Machine-learning estimates, not calculations

rhombohedral LiPb(10-11) on a monoclinic LaVO4(001) substrate was studied in ML-r2SCAN+rVV10 (remark: this method failed a lab check: work of separation), where its interfacial work of separation equals 1.06 J m-2.
cubic CoSi2(110) on a cubic Dy2O3(110) substrate was studied in ML-r2SCAN+rVV10 (remark: this method failed a lab check: work of separation), where its interfacial work of separation equals 1.71 J m-2.
Within ML-r2SCAN+rVV10, Fm-3m TiN(100) on Fm-3m CsH(100) (remark: this method failed a lab check: work of separation) is found to have an interfacial work of separation of 0.55 J m-2.
AuCu3-type TmIn3(100) on a fcc Pt(110) substrate was studied in ML-r2SCAN+rVV10, where its interfacial work of separation equals 4.27 J m-2.
Within ML-r2SCAN+rVV10, Fm-3m La(100) on P21/c HfO2(10-1) (remark: this method failed a lab check: work of separation) is found to have an interfacial work of separation of 1.72 J m-2.
Within ML-r2SCAN+rVV10, P-6m2 TaN(10-10) on Pm-3m NdCd(100) is found to have an interfacial work of separation of 2.57 J m-2.
Within ML-r2SCAN+rVV10, hexagonal NbN(10-10) on a hexagonal Ti(0001) substrate is found to have an interfacial work of separation of 4.9 J m-2.
Within ML-r2SCAN+rVV10, P63/mmc Pt2B(0001) on P63/mmc InSe(0001) (remark: this method failed a lab check: work of separation) is found to have an interfacial work of separation of 1.04 J m-2.